Estimated by a model fitted to DFT

ML-predicted r2SCAN+rVV10 predicts that V(110) on ReO3(110) (rhenium trioxide structure) (remark: this method has passed no lab check, and failed one on pairs that react) has an interfacial cleavage energy of 3.84 J m⁻². ML-predicted r2SCAN+rVV10 predicts that a CdI2-type PdTe₂(0001)/monoclinic ZrTe₃(001) junction has a work of separation (WoS) of 0.36 J m⁻².